Surrogate-model predictions

Compound & Theory & Remark & W_sep [J/m2] \\
\hline
P42/mnm CoGa3(001) grown on Fd-3m Ge(100) & ML-estimated r2SCAN+rVV10 & this method failed a lab check: work of separation & 2.08 \\